Estimated by a model fitted to DFT

When iodine incorporated on the nitrogen sublattice adjacent to an interstitial chromium atom in beta-silicon nitride [P6$_{3}$/m, no. 176] is calculated with ML-predicted HSE06, the binding energy (positive if they attract) (I_N(0) + Cr_i(0) → I_N–Cr_i(0)) is 1.18 eV.
We ran ML-predicted HSE06 on Be on Hf's site next to interstitial Cu in monoclinic HfO2 [P21/c] and found that its binding energy (positive if they attract) (Fermi level at the conduction band's bottom) is 0.76 eV.
When Au on Ge's site next to interstitial Cl in diamond-cubic Ge [Fd-3m] is calculated with ML-predicted HSE06, the binding energy (positive if they attract) (Au_Ge(-1) + Cl_i(+1) → Au_Ge–Cl_i(0)) is 1.04 eV.
When germanium incorporated on the gallium sublattice adjacent to selenium incorporated on the oxygen sublattice in beta-gallium oxide is calculated with surrogate HSE06, the binding energy (positive if they attract) (Fermi level at the host's own trapped hole's level) is -1.54 eV.
We ran estimated HSE06 on a substitutional silver atom adjacent to a substitutional sulfur atom in diamond cubic silicon [Fd$\bar{3}$m, no. 227] and found that its binding energy (positive if they attract) (Ag_Si(-1) + S_Si(0) → Ag_Si–S_Si(-1)) is 2.27 eV.
We ran ML-predicted HSE06 on P on Ge's site next to interstitial Mn in zinc-blende SiGe [F-43m] (an ordered alloy) and found that its binding energy (positive if they attract) (Fermi level at the valence band's top) is -0.46 eV.
When beryllium incorporated on the aluminum sublattice adjacent to sodium incorporated on the aluminum sublattice in alpha-alumina is calculated with ML-HSE06, the binding energy (positive if they attract) (Fermi level at the conduction band's bottom) is -0.78 eV.
When chlorine incorporated on the oxygen sublattice adjacent to a zirconium interstitial in m-zirconia is calculated with surrogate HSE06, the binding energy (positive if they attract) (Fermi level at mid-gap) is -0.36 eV.
When lanthanum incorporated on the carbon sublattice adjacent to an interstitial nitrogen atom in 4H-silicon carbide [P6$_{3}$mc, no. 186] is calculated with ML-HSE06, the binding energy (positive if they attract) (La_C(+1) + N_i(+1) → La_C–N_i(+2)) is 1.68 eV.
We ran surrogate HSE06 on Li on Hf's site next to Lu on Zr's site in HfZrO4 [Pc] (an ordered alloy) and found that its binding energy (positive if they attract) (Li_Hf(0) + Lu_Zr(-1) → Li_Hf–Lu_Zr(-1)) is 0.6 eV.
We ran ML-estimated HSE06 on niobium incorporated on the gallium sublattice adjacent to an interstitial nitrogen atom in zinc-blende gallium arsenide and found that its binding energy (positive if they attract) (Nb_Ga(0) + N_i(-1) → Nb_Ga–N_i(-1)) is 0.68 eV.
When nitrogen incorporated on the tellurium sublattice adjacent to oxygen incorporated on the tellurium sublattice in sphalerite zinc telluride is calculated with estimated HSE06, the binding energy (positive if they attract) (Fermi level at mid-gap) is 0.09 eV.
When Al on Zn's site next to Ge on Zn's site in zinc-blende ZnS [F-43m] is calculated with ML-estimated HSE06, the binding energy (positive if they attract) (Al_Zn(+1) + Ge_Zn(0) → Al_Zn–Ge_Zn(+1)) is 0.18 eV.
We ran estimated HSE06 on calcium incorporated on the gallium sublattice adjacent to silicon incorporated on the gallium sublattice in zinc-blende gallium antimonide [F$\bar{4}$3m, no. 216] and found that its binding energy (positive if they attract) (Fermi level at the valence band's top) is 0.32 eV.
When Na on Sr's site next to interstitial Cl in tetragonal SrTiO3 [I4/mcm] is calculated with ML-estimated HSE06, the binding energy (positive if they attract) (Fermi level at mid-gap) is 0.26 eV.
We ran surrogate HSE06 on potassium incorporated on the aluminum sublattice adjacent to scandium incorporated on the aluminum sublattice in wurtzite aluminum nitride and found that its binding energy (positive if they attract) (Fermi level at mid-gap) is 0.05 eV.
When Ta on Be's site next to interstitial Cl in wurtzite BeO [P63mc] is calculated with ML-predicted HSE06, the binding energy (positive if they attract) (Ta_Be(+1) + Cl_i(+1) → Ta_Be–Cl_i(+2)) is 0.48 eV.
When tin incorporated on the indium sublattice adjacent to tellurium incorporated on the phosphorus sublattice in zinc-blende indium phosphide is calculated with ML-HSE06, the binding energy (positive if they attract) (Fermi level at mid-gap) is -0.48 eV.
We ran estimated HSE06 on Cl on O's site next to W on Y's site in cubic Y2O3 [Ia-3] and found that its binding energy (positive if they attract) (Cl_O(+1) + W_Y(+3) → Cl_O–W_Y(+4)) is -0.34 eV.
We ran estimated HSE06 on O on C's site next to interstitial Co in C [Fd-3m] and found that its binding energy (positive if they attract) (O_C(0) + Co_i(0) → O_C–Co_i(0)) is 3.8 eV.
When calcium incorporated on the gallium sublattice adjacent to silicon incorporated on the nitrogen sublattice in wurtzite gallium nitride is calculated with estimated HSE06, the binding energy (positive if they attract) (between neutral defects) is 1.21 eV.
We ran ML-HSE06 on aluminum incorporated on the silicon sublattice adjacent to a silicon interstitial in alpha-quartz silica [P3$_{2}$21, no. 154] and found that its binding energy (positive if they attract) (between neutral defects) is 4.73 eV.
We ran ML-estimated HSE06 on gallium incorporated on the oxygen sublattice adjacent to lanthanum incorporated on the indium sublattice in bixbyite indium oxide and found that its binding energy (positive if they attract) (Fermi level at the conduction band's bottom) is 0.01 eV.
When carbon incorporated on the nitrogen sublattice adjacent to yttrium incorporated on the boron sublattice in h-boron nitride [P6$_{3}$/mmc, no. 194] is calculated with estimated HSE06, the binding energy (positive if they attract) (Fermi level at mid-gap) is 0.4 eV.